Estimated by a model fitted to DFT

film of thorium monophosphide (100) on Ti₃InN(100); ML-predicted r2SCAN+rVV10; separation work 3.15 J m-2
film of gold(111) on scandium niobate (010); ML-predicted r2SCAN+rVV10 (remark: this method failed a lab check: work of separation); separation work 0.62 J m-2
film of nickel monoaluminide (110) on CuAl(101̄); ML-predicted r2SCAN+rVV10; separation work 2.8 J m-2
Pm-3m NdHg(111) on I4/mmm WSi2(110); ML-predicted r2SCAN+rVV10; separation work 2.61 J m-2